# ML estimates

ML-DFT (r2SCAN) predicts that Ba4InSbO8 (space group Cmmm, #65) has an ε_elec from r2SCAN of 3.96.
ML-DFT (r2SCAN) gives BeBH10C5N5 (space group R3) an ε_elec from r2SCAN of 2.50.
ML-DFT (r2SCAN) predicts that Th3Tl11B6O9F23 (space group C2/m) has an ε_∞ of 3.13.
ML-DFT (r2SCAN) predicts that RbZnF3 (space group P63/mmc) has an ε_∞ of 2.30.
ML-DFT (r2SCAN) gives CdIn2Se2Te2 (space group R3, #146) an ε_elec from r2SCAN of 7.53.
ML-DFT (r2SCAN) gives Mg2OS (space group R-3m) an ε_elec from r2SCAN of 4.18.
ML-DFT (r2SCAN) predicts that Ac2TiP2N6 (space group P-1, #2) has an ε_elec from r2SCAN of 6.98.
ML-DFT (r2SCAN) gives Cs2SnBiSbS6 (space group P2_1/c, #14) an ε_elec from r2SCAN of 5.70.